A fitted model's guesses for known or invented materials:

CoAl(110)/AuZn(110) junction by ML-r²SCAN+rVV10 (remark: this method failed a lab check) => work of separation (WoS) 3.15 J/m^2